Surrogate-model predictions

{"formula": "Im-3m Fe(100) on F-43m SiGe(110)", "xc": "surrogate r²SCAN+rVV10", "remark": "this method failed a lab check: work of separation", "work of separation (WoS) [J/m^2]": 3.57}
{"formula": "Fm-3m Rb2SnCl6(111) on R-3m RbDyO2(0001)", "xc": "surrogate r²SCAN+rVV10", "work of separation (WoS) [J/m^2]": 0.31}
{"formula": "L12 CuAu3(100)/defect chalcopyrite ZnAl2Se4(001) interface", "xc": "surrogate r²SCAN+rVV10", "remark": "this method failed a lab check: work of separation", "work of separation (WoS) [J/m^2]": 1.45}
{"formula": "Pbcn FeAl3Si2(001) on Pm-3m SrTiO3(100)", "xc": "surrogate r²SCAN+rVV10", "remark": "this method failed a lab check: work of separation", "work of separation (WoS) [J/m^2]": 1.75}
{"formula": "tetragonal Ta3B2(100)/tetragonal YPO4(110) interface", "xc": "surrogate r²SCAN+rVV10", "remark": "this method failed a lab check: work of separation", "work of separation (WoS) [J/m^2]": 1.31}
{"formula": "L12 VRh3(100)/orthorhombic PtSi(100) interface", "xc": "surrogate r²SCAN+rVV10", "work of separation (WoS) [J/m^2]": 4.21}
{"formula": "fluorite-type PtIn2(110)/tetragonal NbP(001) interface", "xc": "surrogate r²SCAN+rVV10", "work of separation (WoS) [J/m^2]": 3.08}
{"formula": "orthorhombic PtSi(100)/monoclinic SrSiO3(100) interface", "xc": "surrogate r²SCAN+rVV10", "remark": "this method failed a lab check: work of separation", "work of separation (WoS) [J/m^2]": 1.26}
{"formula": "hexagonal Tm(10-11)/cubic MgPd(110) interface", "xc": "surrogate r²SCAN+rVV10", "work of separation (WoS) [J/m^2]": 2.55}
{"formula": "Co(0001) on V-ended SrVO3(001) (cubic perovskite structure)", "xc": "surrogate r²SCAN+rVV10", "remark": "this method has passed no lab check, and failed one on pairs that react", "interfacial cleavage energy [J/m^2]": 1.97}
{"formula": "rhombohedral Y2C(10-14)/hexagonal Ti2InN(0001) interface", "xc": "surrogate r²SCAN+rVV10", "work of separation (WoS) [J/m^2]": 2.71}
{"formula": "cubic SrMg(110)/orthorhombic CaAg(010) interface", "xc": "surrogate r²SCAN+rVV10", "work of separation (WoS) [J/m^2]": 0.93}
{"formula": "Fm-3m NbC(100) on P63mc ZnO(10-10)", "xc": "surrogate r²SCAN+rVV10", "remark": "this method failed a lab check: work of separation", "work of separation (WoS) [J/m^2]": 1.42}
{"formula": "Hf(0001) on a HfSi2(111) (C49 structure) substrate", "xc": "surrogate r²SCAN+rVV10", "remark": "this method has passed no lab check, and failed one on pairs that react", "interfacial cleavage energy [J/m^2]": 4.14}
{"formula": "tetragonal FePd(101)/trirutile MgSb2O6(101) interface", "xc": "surrogate r²SCAN+rVV10", "remark": "this method failed a lab check: work of separation", "work of separation (WoS) [J/m^2]": 1.93}
{"formula": "Fd-3m ZrW2(110) on Pnma La2TiO5(001)", "xc": "surrogate r²SCAN+rVV10", "remark": "this method failed a lab check: work of separation", "work of separation (WoS) [J/m^2]": 2.35}
{"formula": "cubic MgTe2(100)/cubic Cs2PbCl6(110) interface", "xc": "surrogate r²SCAN+rVV10", "work of separation (WoS) [J/m^2]": 0.45}
{"formula": "Pm-3m FeNi3(100) on Immm Nb3B4(001)", "xc": "surrogate r²SCAN+rVV10", "work of separation (WoS) [J/m^2]": 4.62}
{"formula": "cubic ScAl3(110)/fcc Cu(110) interface", "xc": "surrogate r²SCAN+rVV10", "work of separation (WoS) [J/m^2]": 3.11}
{"formula": "fcc Pt(100)/tetragonal Nb5Si3(100) interface", "xc": "surrogate r²SCAN+rVV10", "work of separation (WoS) [J/m^2]": 5.68}
{"formula": "perovskite LaLuO3(100)/cubic Rb2O(110) interface", "xc": "surrogate r²SCAN+rVV10", "work of separation (WoS) [J/m^2]": 1.08}
{"formula": "orthorhombic Fe3Al2Si4(010)/hexagonal Mg(10-11) interface", "xc": "surrogate r²SCAN+rVV10", "work of separation (WoS) [J/m^2]": 2.05}
{"formula": "rock-salt GdSb(100)/orthorhombic CaSc2O4(001) interface", "xc": "surrogate r²SCAN+rVV10", "remark": "this method failed a lab check: work of separation", "work of separation (WoS) [J/m^2]": 1.28}
{"formula": "tetragonal Cu2CdSnS4(001)/spinel Co3O4(100) interface", "xc": "surrogate r²SCAN+rVV10", "work of separation (WoS) [J/m^2]": 1.55}
{"formula": "trigonal Ag2F(01-11)/cubic CuI(100) interface", "xc": "surrogate r²SCAN+rVV10", "remark": "this method failed a lab check: work of separation", "work of separation (WoS) [J/m^2]": 0.56}
{"formula": "cubic YPt3(110)/cubic Pd3Sn(111) interface", "xc": "surrogate r²SCAN+rVV10", "work of separation (WoS) [J/m^2]": 3.3}
{"formula": "tetragonal FePt(100)/α2-Ti3Al(10-10) interface", "xc": "surrogate r²SCAN+rVV10", "work of separation (WoS) [J/m^2]": 5}
{"formula": "monoclinic Ga2O3(100)/rhombohedral CuAlO2(01-12) interface", "xc": "surrogate r²SCAN+rVV10", "work of separation (WoS) [J/m^2]": 1.44}
{"formula": "orthorhombic PdSi(011)/α-V3S(110) interface", "xc": "surrogate r²SCAN+rVV10", "work of separation (WoS) [J/m^2]": 2.74}
{"formula": "Pnma GdScO3(100) on R-3 CaSnO3(10-14)", "xc": "surrogate r²SCAN+rVV10", "work of separation (WoS) [J/m^2]": 2.47}
{"formula": "Bi(0001) on a TaB(101) (CrB structure) substrate", "xc": "surrogate r²SCAN+rVV10", "remark": "this method has passed no lab check, and failed one on pairs that react", "interfacial cleavage energy [J/m^2]": 1.51}
{"formula": "Pm-3m YMg(110) on Ibam SiSe2(110)", "xc": "surrogate r²SCAN+rVV10", "remark": "this method failed a lab check: work of separation", "work of separation (WoS) [J/m^2]": 1.78}